Machine-learning estimates, not calculations

* TaIr$_{3}$(110)/BaCu$_{2}$O$_{2}$(001) interface: surrogate r2SCAN+rVV10 (remark: this method failed a lab check: work of separation) work of separation 2.8 J/m²
* Ca(110)/In(001) interface: surrogate r2SCAN+rVV10 work of separation 1.8 J/m²
* TaO$_{2}$(101)/NbGa$_{3}$(101) interface: surrogate r2SCAN+rVV10 work of separation 2.3 J/m²
* NaBr(100)/LaSeF(10$\bar{1}$4) interface: surrogate r2SCAN+rVV10 work of separation 0.5 J/m²